Estimates, from a fitted model

Columns: ML-estimated rigidity [gigapascals]; ML-estimated heat of formation [eV per atom]; ML-estimated characteristic Debye temperature [K]
Ca7Co6O16: 54 -2.24 410
V2Ag: 55 0.14 340
Tb3LaN: 36.7 -0.73 230
CdAs4GeIn2: 29.4 -0.20 240
AlSiMo: 123 -0.44 590
Ni5Ge: 76 -0.20 410
monoclinic Ca0.94Sr0.06H4SO6 (space group C2/c, #15): 15.7 -1.76 380
K4Re2OI10: 6.9 -0.92 110
Nd0.64La0.36TiGe: 43.7 -0.75 290
Y2CoO4: 64 -3.14 460
Mn0.5Sr0.5WO4: 41.3 -2.51 330
orthorhombic Mn3C2 (space group Pnma, #62): 128 -0.11 610
AlH9C3: 6.0 -0.14 330
Ti2AlC0.4N0.6: 122 -1.04 730
Ta3.95Ge0.05: 69 -0.05 260
Br3N: 5.0 0.20 120